compound  theory  remark  valence band lineup (first layer measured from the second layer) [eV]
InP/Al<sub>0.5625</sub>Ga<sub>0.4375</sub>As<sub>0.25</sub>Sb<sub>0.75</sub> heterojunction, coherently strained to (001)-oriented GaAs  ML-HSE06 + spin-orbit coupling  this method failed a lab check  -0.99